Estimates for ideal, clean interfaces

formula; theory; remark; work of separation [J/m²]
MgCu2-type YNi₂ (111) on top of cubic SrS (100); ML-r²SCAN+rVV10; this method failed a lab check: work of separation; 1.26
P63/mmc Er(10-10) on C2/m Nb6C5(021); ML-r²SCAN+rVV10; -; 3.84
orthorhombic Mo₂C (010) on top of tetragonal MgF₂ (100); ML-r²SCAN+rVV10; this method failed a lab check: work of separation; 1.13
D03 Fe₃Si (110) on top of face-centered cubic Rh (100); ML-r²SCAN+rVV10; -; 5.16
hexagonal close-packed Os (0001) on top of tetragonal Ag₄SiO₄ (110); ML-r²SCAN+rVV10; this method failed a lab check: work of separation; 2.25
tetragonal CaMoO₄ (001) on top of hexagonal GaN (101̄0); ML-r²SCAN+rVV10; -; 0.93
P-3m1 Cs2PtC2(10-10) on F-43m AlAs(110); ML-r²SCAN+rVV10; -; 0.35
rhombohedral Ca₂Pt₃O₈ (0001) on top of rhombohedral SrCN₂ (011̄2); ML-r²SCAN+rVV10; -; 0.95
CuPd (110)/SnO₂ (100) stack; ML-r²SCAN+rVV10; this method failed a lab check: a work of adhesion's change between two substrates; 1.29
orthorhombic Bi₂TeO₅ (100) on top of cubic HgF₂ (100); ML-r²SCAN+rVV10; -; 0.93
L12-ordered CuAu₃ (111) on top of trigonal BaMg₂Sb₂ (0001); ML-r²SCAN+rVV10; this method failed a lab check: work of separation; 1.33
polar orthorhombic ZrO₂ (100) on top of cubic Rb₂PtCl₆ (100); ML-r²SCAN+rVV10; -; 0.23